These calculated values have been blurred a little, so none is exact

hafnon, HfSiO4, P on Si's site next to a vacancy of Si / approximate HSE06 (remark: P_Si–v_Si(-3) may not be converged; P_Si–v_Si(-5) has rearranged away from the named sites; P_Si–v_Si(-5) may not be converged; P_Si–v_Si can rearrange into a lower defect) / -3/-5 thermodynamic level below the CBM 1.06 eV